A fitted model's guesses (not simulated directly):

ML-r²SCAN+rVV10 with HSE06 band edges run on PbI2 monolayer in contact with HfN(100) (remark: this method failed a lab check) finished: electron injection barrier = 0.5 eV
ML-r²SCAN+rVV10 run on Pm-3m Ba3SnO(100) on P42/m La2Pd2O5(110) (remark: this method failed a lab check) finished: work of interfacial separation = 1.9 J/m²
ML-r²SCAN run on orthorhombic CoNi14Pd(131) slab (No. 38) finished: S adsorption energy (r2SCAN) = -2.1 eV
ML-HSE06 run on triclinic Cu2Mn3Ti(PO4)6 (No. 1) finished: estimated band-gap energy = 1.9 eV
ML-r²SCAN+rVV10 run on monoclinic K3Rb2CeSn2I9Br (No. 12) finished: E_form = -1.4 eV atom⁻¹
ML-r²SCAN run on monoclinic In5Co21B10(012) slab (No. 10) finished: work function = 4.6 eV
ML-r²SCAN+rVV10 run on orthorhombic Ni8Au7In3(110) slab (No. 65) finished: work function = 4.8 eV
ML-r²SCAN+rVV10 run on InGeTe (2L) (remark: this method failed a lab check) finished: interlayer separation energy = 0.25 J/m²
ML-r²SCAN+rVV10 run on melt-quenched amorphous Se-As-La (42 at.% As and 12 at.% La, balance Se) (remark: a learned potential made the glass) finished: elastic modulus (E) = 22 GPa
ML-r²SCAN+rVV10 with HSE06 band edges run on rhombohedral Mg2P2Se6 (No. 148), substitutional Bi on the Se site (Bi_Se), at the chemical potential limit most favorable to the defect (remark: further charges may be stable) finished: formation energy for E_F in the middle of the band gap = 2.1 eV
ML-PBEsol run on hexagonal Zr3TlC2(10-11) slab (No. 194) finished: work function = 3.6 eV
ML-PBEsol run on hexagonal Nb4SnC2N(11-22) slab (No. 187) finished: work function = 3.7 eV
ML-r²SCAN run on Ca2MgAs2 (Cmc21) finished: modulus of rigidity (G) = 31 GPa
ML-HSE06 + spin-orbit coupling run on In0.4375Al0.5625As0.875Sb0.125/In0.9375Ga0.0625As0.1875P0.8125 heterojunction, (001) orientation, at the in-plane lattice constant of InP (remark: this method failed a lab check) finished: valence band offset of In0.4375Al0.5625As0.875Sb0.125 with respect to In0.9375Ga0.0625As0.1875P0.8125 = 0.2 eV
ML-r²SCAN+rVV10 run on film of PtSn(10-10) on Lu2Si2O7(110), coincidence cell 2 (remark: this method failed a lab check) finished: work of interfacial separation = 0.6 J/m²
ML-r²SCAN, without spin-orbit coupling, over all directions run on triclinic C10H10N2O3 (No. 2) finished: conduction-band effective mass = 6 m_0
ML-HSE06 run on orthorhombic KNa2CrO3 (No. 62) finished: ε_∞ = 2.9
ML-r²SCAN+rVV10 run on Ca(111) on Pb-ended PbTiO3(100) (tetragonal perovskite structure) (remark: this method failed a lab check) finished: work of separation (WoS) = 1.3 J/m²
ML-r²SCAN run on amorphous Al34Ba23Nb23Zr20 oxide (remark: a learned potential made the glass) finished: zero-frequency dielectric constant = 14
ML-r²SCAN with HSE06 band edges run on tetragonal MgF2 (magnesium fluoride) (No. 136), substitutional Cr on the Mg site (Cr_Mg), at the chemical potential limit most favorable to the defect (remark: further charges may be stable) finished: formation energy for E_F in the middle of the band gap = -0.1 eV
ML-r²SCAN+rVV10 run on GaS monolayer in contact with Ta(111) finished: work of adhesion W_adh for rigid separation = 5.8 J/m²
ML-HSE06 + spin-orbit coupling run on MgS/Hg0.0625Mg0.9375S heterojunction, (001) orientation, at the in-plane lattice constant of GaAs (remark: this method failed a lab check) finished: valence band offset of MgS with respect to Hg0.0625Mg0.9375S = -0.3 eV
ML-HSE06 run on triclinic Ca2V2O7 (calcium pyrovanadate) (No. 2), (21-2) surface plane, from the bulk band edges finished: ionization potential = 8.4 eV
ML-r²SCAN run on tetragonal TiCuGeAs (No. 129), neutral Ti vacancy defect (Vac_Ti), titanium-rich environment finished: defect formation enthalpy ΔH_f = 2.5 eV